| Compound | Symmetry | Case | Functional | Remark | Result |
|---|---|---|---|---|---|
| NbS2/monolayer PtSe2 junction | - | - | ML-r2SCAN+rVV10 with HSE06 band edges | this method failed a lab check | n-type SBH 1.6 eV |
| SrZrO3–KNb0.5Ta0.5O3 heterointerface, strained to YLuO3 (001) | - | - | an ML model of a dielectric-dependent hybrid+SOC | this method failed a lab check | CBM of the second layer relative to the first layer -2.3 eV |
| NbCd3 on amorphous HfSiO4 | - | - | ML-r²SCAN | a learned potential made the glass; this method failed a lab check | effective work function 4.0 eV |
| amorphous Y57Al43 oxide | - | - | ML-r2SCAN+rVV10 | a learned potential made the glass | energy of formation ΔEf -3.6 eV atom⁻¹ |
| CaLaScZrO6 | Pc | - | ML-r²SCAN | without LO-TO splitting | top zone-centre optical mode 720 cm^-1 |
| ZrMn2ReSO11 | P1 | - | ML-HSE06 | - | estimated E_gap 2.3 eV |
| amorphous Si89Al11 oxynitride with 71% N | - | - | ML-r²SCAN | a learned potential made the glass | εs 8 |
| Na2ZnSn3 | Cm | (001) surface | ML-r²SCAN | - | r²SCAN adsorption energy of H 0.1 eV |